Calculated results with some random noise added

## alpha-quartz GeO2 (P3121), Y occupying one Ge site with a single N atom replacing O as its nearest neighbour
approximate HSE06 results
remark: N_O–Y_Ge can rearrange into a lower defect; the host may rearrange around N_O–Y_Ge(+1)
charge transition level (+1/0) below the conduction band minimum: 2.71 eV